Machine-learning estimates, not calculations

We ran ML-r2SCAN+rVV10 on tetragonal SrWO₄ (112)/hexagonal MgTe (101̄0) and found that its work of separation is 0.9 J m-2. When hexagonal TaS₂ (0001)/hexagonal K₃P (101̄0) is calculated with ML-r2SCAN+rVV10 (remark: this method failed a lab check: work of separation), the work of separation is 0.9 J m-2. We ran ML-r2SCAN+rVV10 on tetragonal Ta₂Ni (110)/cubic FeCo (110) and found that its work of separation is 5.1 J m-2. We ran ML-r2SCAN+rVV10 on Ce (001) deposited on SnO2-terminated BaSnO₃ (001) (cubic perovskite structure) (remark: this method failed a lab check: a work of adhesion's change between two substrates) and found that its work of separation is 3 J m-2. When Ru (0001) deposited on CaO (001) (rock salt structure) is calculated with ML-r2SCAN+rVV10 (remark: this method failed a lab check: a work of adhesion's change between two substrates), the work of separation is 1 J m-2. We ran ML-r2SCAN+rVV10 on cubic HfPdSn (100)/pyrite-type RuTe₂ (100) and found that its work of separation is 2 J m-2. When Pm-3m SrTl(100) on P42/mnm IrO2(101) is calculated with ML-r2SCAN+rVV10, the work of separation is 2.9 J m-2. When L12 VRh₃ (100)/cubic NbRuSb (100) is calculated with ML-r2SCAN+rVV10 (remark: this method failed a lab check: work of separation), the work of separation is 3.9 J m-2. When Cmcm ZrSi(001) on P-6m2 WN(0001) is calculated with ML-r2SCAN+rVV10, the work of separation is 4.9 J m-2. When rhombohedral MoB₂ (101̄4)/L21 Co₂FeAl (100) is calculated with ML-r2SCAN+rVV10, the work of separation is 3.9 J m-2. When R3m MoS2(0001) on Amm2 BaTiO3(100) is calculated with ML-r2SCAN+rVV10, the work of separation is 0.6 J m-2. We ran ML-r2SCAN+rVV10 on cubic PdCu₃ (111)/C15 NdMg₂ (111) and found that its work of separation is 2.7 J m-2. When cubic SrHg (111)/α-SeO₂ (100) is calculated with ML-r2SCAN+rVV10 (remark: this method failed a lab check: work of separation), the work of separation is 2.2 J m-2. We ran ML-r2SCAN+rVV10 on hexagonal NdGa₂ (101̄1)/CrB-type NiB (110) and found that its work of separation is 3.1 J m-2. When tetragonal Ta₂Si (101)/anti-ThCr2Si2-type Gd₂BiO₂ (001) is calculated with ML-r2SCAN+rVV10, the work of separation is 2.6 J m-2. When orthorhombic TiGe₂ (111)/cubic YPt₃ (100) is calculated with ML-r2SCAN+rVV10, the work of separation is 3.7 J m-2. When P4/mmm FePt(101) on P-4m2 CdZnTe2(100) [zincblende (110)] is calculated with ML-r2SCAN+rVV10 (remark: this method failed a lab check: work of separation), the work of separation is 1.3 J m-2. When I4/mmm In(110) on P-4m2 Si3Ge(112) [diamond structure (110)] is calculated with ML-r2SCAN+rVV10 (remark: this method failed a lab check: work of separation), the work of separation is 1.5 J m-2. When cubic CoSi (110)/fcc Th (111) is calculated with ML-r2SCAN+rVV10, the work of separation is 3.4 J m-2. When TaN (101̄1) [P6̄2m]/orthorhombic BiVO₄ (010) is calculated with ML-r2SCAN+rVV10 (remark: this method failed a lab check: work of separation), the work of separation is 1.8 J m-2. We ran ML-r2SCAN+rVV10 on trigonal Ti₆O (0001)/orthorhombic InOF (100) (remark: this method failed a lab check: work of separation) and found that its work of separation is 4.3 J m-2. We ran ML-r2SCAN+rVV10 on hexagonal PdTe (101̄0)/rhombohedral PtTe (0001) and found that its work of separation is 0.5 J m-2. We ran ML-r2SCAN+rVV10 on Fm-3m NbC(100) on P63/mmc Nb2GaC(0001) and found that its work of separation is 4.1 J m-2. When tetragonal MoO₂ (001)/rhombohedral BaSiF₆ (101̄0) is calculated with ML-r2SCAN+rVV10 (remark: this method failed a lab check: work of separation), the work of separation is 0.6 J m-2. When Fm-3m Rh(100) on Fddd BaAu2P4(001) is calculated with ML-r2SCAN+rVV10 (remark: this method failed a lab check: work of separation), the work of separation is 4.1 J m-2. When Pm-3m ThRh3(100) on Ima2 Ba2In2O5(100) is calculated with ML-r2SCAN+rVV10 (remark: this method failed a lab check: work of separation), the work of separation is 2.4 J m-2. When C2/m Hf2Te(001) on Pm-3m TiIr3(110) is calculated with ML-r2SCAN+rVV10, the work of separation is 3.2 J m-2. When L12 Ni₃Si (100)/trigonal NiTe₂ (0001) is calculated with ML-r2SCAN+rVV10, the work of separation is 2.6 J m-2. We ran ML-r2SCAN+rVV10 on orthorhombic HfSi (110)/rhombohedral RbLaSe₂ (101̄4) (remark: this method failed a lab check: work of separation) and found that its work of separation is 0.9 J m-2. We ran ML-r2SCAN+rVV10 on F-43m AlSb(110) on Fm-3m Rb2S(110) and found that its work of separation is 0.6 J m-2. When fcc Au (100)/hexagonal Pt₂B (0001) is calculated with ML-r2SCAN+rVV10, the work of separation is 3.1 J m-2. When Fm-3m GdSb(100) on Pnma NiSi(001) is calculated with ML-r2SCAN+rVV10, the work of separation is 1.8 J m-2.